- Pt5Mg2 (C2/c, #15), Mg_Pt + Pt_Mg antisite pair, charge: 0: ML-r2SCAN meta-GGA formation energy of a close antisite pair 0.89 eV
- YCoZn (C2/m), Y and Co on each other's sites, charge: 0: ML-r2SCAN meta-GGA formation energy of a close antisite pair 2.28 eV
- PdZn2 (Fm-3m, #225), Zn_Pd + Pd_Zn antisite pair, charge: 0: ML-r2SCAN meta-GGA formation energy of a close antisite pair 0.91 eV
- YSc2Al2 (P4/mbm, #127), Al_Y + Y_Al antisite pair, charge: 0: ML-r2SCAN meta-GGA formation energy of a close antisite pair 1.84 eV
- MgSnO3 (magnesium metastannate) (Pnma, #62), Mg_Sn + Sn_Mg antisite pair, charge: 0: ML-r2SCAN meta-GGA formation energy of a close antisite pair 0.94 eV
- MnNb4C2S4 (P2/m, #10), Nb_Mn + Mn_Nb antisite pair, charge: 0: ML-r2SCAN meta-GGA formation energy of a close antisite pair 1.39 eV
- Ba4MgZn (P4/mmm, #123), Zn_Mg + Mg_Zn antisite pair, charge: 0: ML-r2SCAN meta-GGA formation energy of a close antisite pair -0.05 eV
- ScPo (scandium polonide) (P63/mmc, #194), Po_Sc + Sc_Po antisite pair, charge: 0: ML-r2SCAN meta-GGA formation energy of a close antisite pair 5.22 eV
- Bi3AlO6 (P1), Al and Bi on each other's sites, charge: 0: ML-r2SCAN+U formation energy of a close antisite pair 1.91 eV
- MgCaSn2O6 (Pmn21), Ca and Mg on each other's sites, charge: 0: ML-r2SCAN meta-GGA formation energy of a close antisite pair 0.92 eV
- BAs (boron arsenide) (F-43m, #216), B_As + As_B antisite pair, charge: 0: ML-r2SCAN meta-GGA formation energy of a close antisite pair 3.08 eV
- La2FeBiTe6 (P42/nmc), Bi and Fe on each other's sites, charge: 0: ML-r2SCAN+rVV10 formation energy of a close antisite pair 1.26 eV
- Mg4Se3S (R3m, #160), S_Se + Se_S antisite pair, charge: 0: ML-r2SCAN meta-GGA formation energy of a close antisite pair -0.01 eV
- ZrNbC2 (I41/amd, #141), Nb_Zr + Zr_Nb antisite pair, charge: 0: ML-r2SCAN meta-GGA formation energy of a close antisite pair -0.07 eV
- Mn7B3 (P63mc), Mn and B on each other's sites, charge: 0: ML-r2SCAN meta-GGA formation energy of a close antisite pair 2.23 eV
- SrAl2As2 (P2/m, #10), Al_Sr + Sr_Al antisite pair, charge: 0: ML-r2SCAN meta-GGA formation energy of a close antisite pair 2.80 eV
- AgGaO2 (silver gallium oxide) (I-42d, #122), Ag_Ga + Ga_Ag antisite pair, charge: 0: ML-r2SCAN meta-GGA formation energy of a close antisite pair 2.53 eV
- La2Pd2Ge3 (Cmcm, #63), Ge_Pd + Pd_Ge antisite pair, charge: 0: ML-r2SCAN meta-GGA formation energy of a close antisite pair 0.77 eV
- Ru2P2Se (Pmn21, #31), P_Ru + Ru_P antisite pair, charge: 0: ML-r2SCAN meta-GGA formation energy of a close antisite pair 3.74 eV
- Ba2GeSnS4 (P2/m, #10), Ba_Sn + Sn_Ba antisite pair, charge: 0: ML-r2SCAN+rVV10 formation energy of a close antisite pair -0.23 eV
- Li3Zr10Ta3AgC9 (P63mc, #186), Ag_Zr + Zr_Ag antisite pair, charge: 0: ML-r2SCAN meta-GGA formation energy of a close antisite pair 3.10 eV
- GaAl7O12 (R-3, #148), Al_Ga + Ga_Al antisite pair, charge: 0: ML-r2SCAN meta-GGA formation energy of a close antisite pair -0.06 eV
- Ti3MnZn4GeO13 (R-3, #148), Ti_Zn + Zn_Ti antisite pair, charge: 0: ML-r2SCAN meta-GGA formation energy of a close antisite pair 0.29 eV
- MnPS3 (manganese phosphorus trisulfide) (C2/m, #12), P_S + S_P antisite pair, charge: 0: ML-r2SCAN+rVV10 formation energy of a close antisite pair 3.66 eV